Predictions of a model fitted to DFT for real and hypothetical materials (not calculations)

Crystal; Symmetry; Case; Theory; Remark; Result
amorphous Al59Y41 oxide; -; -; ML-r²SCAN; a learned potential made the glass; static relative permittivity 12.6
Pm-3m LaCd(110) on Pnma BaCu2S2(101); -; -; ML-r2SCAN+rVV10 with HSE06 band edges; this method failed a lab check; ΦBn 0.63 eV
In4Sb3N; P-43m; In_i migration, ion charge: 3, path: the easiest; ML-r2SCAN+rVV10 on a learned potential's paths; -; activation barrier for hopping 0.73 eV
amorphous Si0.73Mg0.27O0.92N0.54; -; -; ML-HSE; a learned potential made the glass; predicted band gap (tail states included) 4.33 eV
amorphous Fe28H32Pb22Nb18 (ρ = 2.621 g/cm³); -; -; ML-r²SCAN; a learned potential made the glass; static relative permittivity 18.7
Na3VMo3O13·2H2O; C2/m; -; ML-HSE; -; predicted E_gap 4.44 eV
Ta-ended TaN(0001) (tungsten carbide type) covered by Pt(001); -; -; ML-r2SCAN+rVV10; this method failed a lab check; work of separation W_sep 6.49 J/m2
Ce6Cu2ZrO16; Fddd; -; ML-r2SCAN+U; -; effective mass of electrons 17.9 m_0
PuSn2Ge3; Pnma; -; ML-r²SCAN; -; average linear thermal expansion coefficient at 300 K 12.6 ×10⁻⁶ K⁻¹
Sr2SnGeN; P21/m; -; ML-r2SCAN+rVV10; -; plasma frequency 2.54 eV
LiErAsH; P4/nmm; -; ML-r²SCAN; -; ΔEf -1.11 eV/atom
Rb3Tl(10-11) surface; P6_3/mmc; -; ML-r2SCAN+rVV10; -; WF 2.00 eV
Ba0.5Sr0.5Sn0.5Ti0.5O3/CaHfO3 heterojunction, coherently strained to (001)-oriented BaSn0.5Ge0.5O3; -; -; an ML model of a dielectric-dependent hybrid + spin-orbit coupling; this method failed a lab check; conduction band offset Ec(CaHfO3) − Ec(Ba0.5Sr0.5Sn0.5Ti0.5O3) 1.52 eV
amorphous Al74H21N5 (ρ = 2.265 g/cm³); -; -; ML-r2SCAN+rVV10; a learned potential made the glass; formation energy per atom -0.01 eV/atom
Fe on an a-HfO2 substrate; -; -; ML-r²SCAN; "a learned potential made the glass; this method failed a lab check"; effective work function 4.17 eV
MgSeO4·H2O; C2/c; -; ML-r2SCAN+U and HSE06; -; ε∞ 2.54